# Values estimated by a neural network for materials that may not exist (not calculations)

With ML-DFT (r2SCAN), we obtain for Ag5Ba4Ge6Ni20Sn9Sr6 (P-4m2) an unscreened plasma frequency of 3.22 eV.

With ML-hybrid DFT (HSE06), we obtain for the (10-1) Ac4Cd3O10Zn surface (P2) (from the bulk band edges) an ionization energy of 4.90 eV.